Estimates, from a fitted model

# ML-estimated Debye temperature [K]; ML-estimated coefficient of thermal conductivity [W/(m K)]; ML-estimated formation enthalpy [eV per atom]; ML-estimated elastic modulus [gigapascals]; ML-estimated melting temperature [kelvin]
RbBi(WO4)2: 280 1.4 -2.05 90 1244
Al67Cu4.46F28.54 [I4/mmm]: 480 25 -1.37 100 1010
Ir0.58Rh0.36S0.04Se1.96: 240 3.3 -0.44 120 1404
Ce3YSb3: 210 1.3 -1.19 80 2052
LaSr0.8Ba0.2NiO4: 390 2.9 -2.70 160 1837
Ti(WO4)2: 340 3.7 -2.46 90 1591
K2CdH4S2O10: 320 1.1 -1.59 40 789
Lu0.6Sb2.4I4: 120 0.58 -0.62 22 712
TlCd2InO4: 270 2.4 -1.33 100 1329
AlHSe2: 230 4.0 -0.67 37 771
AlPd1.125Ni0.125Sb [F-43m, #216]: 250 19 -0.57 100 1240
Cr0.06Ir0.94: 410 80 -0.01 527 2491
Ni4Sb0.89Sn11.11 [Im-3]: 260 27 -0.20 110 939
YPdSi3: 400 20 -0.70 160 1506
ZnS2O5 [C2/c, #15]: 300 2.2 -1.43 40 603
ZrFeIn: 330 7.4 -0.32 150 1503
HfTaMn: 290 7.0 -0.14 190 2100
Li1.2Na0.8CuSn2: 250 33 -0.25 56 879
Sr3BeSi2O8: 510 2.2 -3.37 140 2035
Zr8Ni5Cl12: 270 2.4 -1.50 67 1163
HfSe2Ga4: 250 9 -0.66 80 1024
AlTe: 200 7.9 -0.52 37 1198
SrCu2As1.72Sb0.28: 230 12 -0.59 70 1255
TiSi2Mo2C: 510 17 -0.54 300 2149